Surrogate-model predictions:

I4_1md NbAs(001) on top of C2/c BiVO4(010) by ML-r2SCAN+rVV10 with HSE06 band edges (remark: this method failed a lab check) → electron barrier 0.39 eV
P6/mmm HfB2(10-11) on top of P4_2/mnm TiO2(100) by ML-r2SCAN+rVV10 with HSE06 band edges (remark: this method failed a lab check) → electron barrier 0.53 eV
P6/mmm VB2(10-11) on Pm-3m SrZrO3(110) by ML-r2SCAN+rVV10 with HSE06 band edges (remark: this method failed a lab check) → electron barrier 1.10 eV
P-3m1 Ti2O(0001) on top of Fm-3m ThO2(111), lattice match 2 by ML-r2SCAN+rVV10 with HSE06 band edges (remark: this method failed a lab check) → electron barrier 1.33 eV
P6_3/mmc PtSb(10-10) on top of Pnma MoO3(100) by ML-r2SCAN+rVV10 with HSE06 band edges (remark: this method failed a lab check) → electron barrier 0.28 eV
Fm-3m ScSe(100) on top of P4_2/mnm TiO2(100) by ML-r2SCAN+rVV10 with HSE06 band edges (remark: this method failed a lab check) → electron barrier 0.45 eV
Pm-3m NdCd(100) on top of R-3m B6As(10-11) by ML-r2SCAN+rVV10 with HSE06 band edges (remark: this method failed a lab check; 4f levels left out) → electron barrier 1.26 eV
Pm-3m Ba3SnO(110) on top of P6_3/mmc BN(0001) by ML-r2SCAN+rVV10 with HSE06 band edges (remark: this method failed a lab check) → electron barrier 0.68 eV
P-3m1 TiTe2(0001) on top of F-43m AlSb(110) by ML-r2SCAN+rVV10 with HSE06 band edges (remark: this method failed a lab check) → electron barrier 1.14 eV
I4/mmm Pt2Si(112) on top of Pna2_1 ZnSiN2(100), lattice match 2 by ML-r2SCAN+rVV10 with HSE06 band edges (remark: this method failed a lab check) → electron barrier 2.75 eV
P-3m1 ZrTe2(0001) on F-43m InP(110), fit 4 by ML-r2SCAN+rVV10 with HSE06 band edges (remark: this method failed a lab check) → electron barrier 0.82 eV
Fm-3m Au(111) on Pnma BiCuS2(001) by ML-r2SCAN+rVV10 with HSE06 band edges (remark: this method failed a lab check) → electron barrier 0.06 eV